Q: What does ML-r2SCAN+rVV10 with HSE06 band edges give for tetragonal NiSi3P4(100) with a cubic YP(100) overlayer (remark: this method failed a lab check)?
A: The n-type SBH is 0.55 eV.

Task: estimate the ML-r2SCAN+rVV10 with HSE06 band edges result for Fm-3m Pd(111) on P63/mmc MoS2(0001) (remark: this method failed a lab check).
Answer: n-type SBH 0.76 eV

Task: estimate the ML-r2SCAN+rVV10 with HSE06 band edges result for high-temperature BaSiO3(001) with a bct In(001) overlayer (remark: this method failed a lab check).
Answer: n-type SBH 2.31 eV

Q: What does ML-r2SCAN+rVV10 with HSE06 band edges give for B1 LiF(100) with a cubic V3Sn(110) overlayer (remark: this method failed a lab check)?
A: The n-type SBH is 4.37 eV.

Q: What does ML-r2SCAN+rVV10 with HSE06 band edges give for P4/mmm MnPt(001) on R-3c Al2O3(01-12) (remark: this method failed a lab check)?
A: The n-type SBH is 3.74 eV.

Task: estimate the ML-r2SCAN+rVV10 with HSE06 band edges result for orthorhombic Nd2S3(100) with a CuAu-type NbIr(110) overlayer (remark: this method failed a lab check; 4f levels left out).
Answer: n-type SBH -0.36 eV

Task: estimate the ML-r2SCAN+rVV10 with HSE06 band edges result for hexagonal CdS(0001)A with a H-phase Ti2AlN(0001) overlayer (remark: this method failed a lab check).
Answer: n-type SBH 0.17 eV

Q: What does ML-r2SCAN+rVV10 with HSE06 band edges give for R-3m PtCoO2(0001) on Pnma BaCO3(100) (remark: this method failed a lab check)?
A: The n-type SBH is 2.87 eV.